rhombohedral Sc6WO12 (R-3)
functional: ML-DD-r2SCANH with spin-orbit coupling
predicted band gap: 5.4 eV